Values estimated by a neural network.

crystal	space group	case	theory	remark	result
amorphous SiO<sub>2</sub>/HfO<sub>2</sub> gate stack with 50% Ta–50% Ho oxide dipole layer	-	-	ML-r²SCAN	a learned potential made the glass; this method failed a lab check; the HfO2 is largely crystalline	threshold shift -0.149 V
Sr<sub>2</sub>Sc<sub>2</sub>Se<sub>5</sub> (041) surface	Cmce	-	ML-r²SCAN	-	surface energy 0.56 J/m2
Cd3ZnTe4	I-42m	Al on Zn's site	ML-r2SCAN+rVV10 with HSE06 band edges	further charges may be stable	transition level above valence band (+1/0) 1.71 eV
RuSb	Pnma	neutral Ru vacancy, Ru-rich	ML-r²SCAN	-	formation energy -0.09 eV
CuHf<sub>3</sub>Te<sub>6</sub>	R-3	-	ML-HSE06	-	predicted band gap 0.00 eV
TbAs (100)/AlInP<sub>2</sub> (100) [zincblende (110)] interface	-	-	ML-r2SCAN+rVV10	this method failed a lab check	work of separation 0.76 J/m²
MgHgCd<sub>2</sub>S<sub>4</sub>	I-42m	V<sub>Cd</sub>, growth conditions giving the lowest defect formation energy	ML-r2SCAN+rVV10 with HSE06 band edges	further charges may be stable	formation energy with Fermi level in mid gap 2.17 eV
Y4RuPd3	Pmm2	-	ML-r²SCAN	-	plasma frequency 3.65 eV